Surrogate-model predictions

[ML-predicted r²SCAN+rVV10] hexagonal Pm(0001) grown on hexagonal BN(0001) (remark: this method failed a lab check: work of separation): work of separation (WoS) = 0.38 J m-2
[ML-predicted r²SCAN+rVV10] cubic YMg(110) grown on hexagonal Ti₂AlC(0001): work of separation (WoS) = 2.87 J m-2
[ML-predicted r²SCAN+rVV10] CoAl(110)/delafossite-structured PtCoO₂(112̄0) stack (remark: this method has passed no lab check, and failed one on pairs that react): interfacial cleavage energy = 3.06 J m-2
[ML-predicted r²SCAN+rVV10] tetragonal Ga₂AsP(100) [zincblende (110)] grown on cubic FeS₂(100): work of separation (WoS) = 0.96 J m-2
[ML-predicted r²SCAN+rVV10] P-Ti₃AlC(100) grown on defect chalcopyrite ZnAl₂Te₄(100) (remark: this method failed a lab check: work of separation): work of separation (WoS) = 1.55 J m-2
[ML-predicted r²SCAN+rVV10] inverse perovskite Ti₃AlN(110) grown on orthorhombic perovskite KNbO₃(100) (remark: this method failed a lab check: work of separation): work of separation (WoS) = 1.03 J m-2
[ML-predicted r²SCAN+rVV10] tetragonal ZrSiSe(001) grown on tetragonal AgLaOS(001) (remark: this method failed a lab check: work of separation): work of separation (WoS) = 0.76 J m-2
[ML-predicted r²SCAN+rVV10] cubic LaRu₂(100) grown on B1 ThSe(100): work of separation (WoS) = 2.23 J m-2